Estimates, from a fitted model

Columns: ML-estimated energy gap [eV]; ML-estimated Debye temperature [K]; ML-estimated thermal expansion coefficient [×10⁻⁶ K⁻¹]; ML-estimated heat conductivity [W/m·K]
Cs0.1K1.9PdC2 2.63 228 23 2.86
VZn2Bi0.5La0.5O6 2.59 364 8 1.45
Tb0.8Gd0.2CuS2 2.07 288 13 0.90
AgBr0.97Cl0.03 2.62 149 34 0.78
Ti0.75Si0.25O2 3.35 650 6.6 4.08
SmAg3S3 1.77 205 14 0.50
Ga0.73Sb1.27Se0.06 0.70 232 11 2.70
Fe1.8Mn0.2B2S5 1.82 338 11 3.93
RbDyMgS3 3.64 258 17 1.68
CdSb2O4 3.04 224 10 1.82
Cs0.9Rb0.1TaTe3 0.24 119 25 0.482
Cu2MgSi0.2Ge0.8Se4 1.72 258 9 1.60
LaBe3P3 0.45 511 10 6.4
Rb2Cd(WO3)2 1.49 313 14 2.69
Ti2Fe2B2S4O13 2.15 438 7.4 2.61
ZnBiAsO 0.66 189 14 4.02
SrRb2Nb2O7 3.43 384 14 1.53
Li2TiTeO5.98Se0.02 3.61 576 14 3.19
In1.8Ga0.2CdSe4 1.78 190 9 1.73
AgNdS2 2.15 249 14 1.01
Pb0.94Hg0.06Te0.45Se0.35S0.2 0.37 166 20 0.69
Sr0.3Ba2.7CoP2O9 3.66 381 12 2.07
BaZn2N2 1.42 364 12 3.63
In4Fe2Ru2O13 1.13 448 7.6 5.00